1. Pd3AgSn4 (Pm-3m): ML-r2SCAN bulk elastic modulus 104 GPa